1. Ba3Pd4Au (Cmmm): ML-r²SCAN shear modulus 20.7 GPa
2. C17H8Br2O3 (P-3, #147): ML-r²SCAN shear modulus 5.9 GPa